Estimates, from a fitted model

For each compound: ML-estimated tensile modulus [GPa]; ML-estimated Debye temperature θ_D [K]
GeMg6 = 57 366
Mn6Ni9.6Ir6.4Si7 = 214 342
Nb6.28Fe6.72 = 226 401
Ti0.39W0.61C = 514 638
Co10Mo2Tm (I4/mmm) = 242 427
Ce0.69Sm0.31B6 = 276 669
CeFe4Si12 = 271 657
Ho2O7Zr2 = 234 516
Mg2PbO4 = 165 440
C3Ce2Co2 = 151 360
Ta0.162Nb0.378Rh0.37Al0.09 (R-3m) = 213 300
AlMn2Si2 (Cmmm) = 231 596
MoNbTi = 152 341
Lu5S7 (C2/m) = 96 265
Cu5Si3 = 158 417
Hf2P0.95V0.05C = 313 433
Ru5Si = 328 415
La0.61Ba0.39B6 = 336 797
Zr0.92Y0.08O1.971 (P42/nmc) = 208 529
CaLa2O7Sm2 = 156 402
AlNi3O = 170 367
Ag2TaZn (Fm-3m) = 108 209
C3TiWZr = 470 674
O12Si3Sm4 (P-1) = 161 457